Machine-learning estimates, not calculations

Q: What does ML-estimated HSE06 give for Se at a Si site beside Ba on the Si site in 4H-SiC (space group P63mc) (remark: shallow levels aren't counted)?
A: The 0/-1 level relative to the VBM is 2.72 eV.

Q: What does ML-estimated HSE06 give for the B_La-N_O pair in hexagonal La2O3 (remark: shallow levels aren't counted)?
A: The ε(-1/-3) above the valence band maximum is 4.72 eV.

Q: What does ML-predicted HSE06 give for Mn at an interstitial site paired with a single Mn atom replacing Ge at nearest-neighbour distance in quartz-type GeO2 (remark: shallow levels aren't counted)?
A: The (+3/+2) level measured from the valence band maximum is 0.35 eV.

Task: estimate the estimated HSE06 result for a complex of As substituting for N and Y on the Al site in wurtzite AlN (space group P63mc) (remark: shallow levels aren't counted).
Answer: ε(+2/+1) referenced to the valence band edge 1.02 eV

Q: What does surrogate HSE06 give for a vacancy of O next to interstitial N in monoclinic HfO2 (remark: shallow levels aren't counted)?
A: The (+4/+3) level measured from the valence band maximum is 1.29 eV.

Q: What does estimated HSE06 give for interstitial Cu next to interstitial O in α-quartz SiO2 (remark: shallow levels aren't counted)?
A: The +1/0 ionization level above the VBM is 2.85 eV.

Task: estimate the ML-HSE06 result for one Na atom in place of a host Hf atom and substitutional F on the O site side by side in HfZrO4 (space group Pc) (an ordered alloy) (remark: shallow levels aren't counted).
Answer: E(+1/0) − E_VBM 0.84 eV

Task: estimate the ML-HSE06 result for the nearest-neighbour configuration of an extra N atom between lattice sites and the Ta-on-Ga substitution in InGaZnO4 (space group P2/m) (an ordered alloy) (remark: shallow levels aren't counted).
Answer: energy of the +2/+1 transition above the valence band top 1.12 eV